However they are worded, all statements below give machine-learned estimates of the named method's results, not calculations or measurements. Some random noise has been added.

When Rh2Si (Co2Si type) on SiGe(001) with substitutional S on the Si site at the interface (remark: an idealized interface) is treated with ML-r2SCAN, the segregation energy (final minus initial energy as the dopant leaves the semiconductor interior for the best interface site) is about -1.9 eV.
If ML-r2SCAN is used for the TiAl3 (D022)/Si(111) interface with an extra Mn atom between lattice sites (remark: an idealized interface), the resulting segregation energy (dopant energy at the best interface site minus that inside the semiconductor) is -3.0 eV.
When an extra H atom between lattice sites sitting between the Lu film and the Si(110) surface (remark: an idealized interface) is treated with ML-r2SCAN, the interface segregation energy (referenced to the dopant inside the semiconductor, negative if the best interface site attracts it) is -1.4 eV.
For a single Al interstitial placed at the Pd5B2-on-Si(001) interface (remark: an idealized interface), the bulk-to-interface transfer energy (dopant energy at the best interface site minus that in the semiconductor) expected from ML-r2SCAN is about -3.2 eV.
The ML-r2SCAN interfacial dopant segregation energy for one Zn atom in place of a host Si atom where HfRu (relaxed from COD 1538250) meets Si(110) (remark: an idealized interface) is about -2.2 eV.
The interface segregation energy for an interface between Pt3In and Si(001) containing an interstitial Pd atom (remark: an idealized interface), according to ML-r2SCAN, is about -1.48 eV.
The bulk-to-interface segregation energy obtained with ML-r2SCAN for the Bi-on-Si substitution in the interfacial region of Zr3Cu4Si2 (relaxed from COD 1539121)/Si(110) (remark: an idealized interface) is about -1.35 eV.
ML-r2SCAN | the Pt interstitial at the Si(111) face beneath a layer of LaB6 (relaxed from COD 2104747) (remark: an idealized interface) | segregation energy (best interface site versus semiconductor bulk, negative values favour pile-up) | -2.0 eV
For the Zr/Ge(111) heterointerface hosting one Al atom in place of a host Ge atom (remark: an idealized interface), the ML-r2SCAN segregation energy per atom (most stable interface position minus a position inside the semiconductor) is -0.66 eV.
We report the ML-r2SCAN interfacial segregation energy for the Mn interstitial at the interface that Si(001) forms with amorphous AlO1.29N0.14 (remark: an idealized interface; a learned potential made the glass) as about -0.1 eV.
The table lists the ML-r2SCAN segregation energy (final minus initial energy as the dopant leaves the semiconductor interior for the best interface site) for Ni at an interstitial site at the TaSn2/Si(001) interface (remark: an idealized interface) as about -1.37 eV.
System: a substitutional Be atom at the amorphous Dy2O3/SiGe(001) interface (remark: an idealized interface; a learned potential made the glass); functional: ML-r2SCAN; interfacial segregation energy: -1.1 eV.
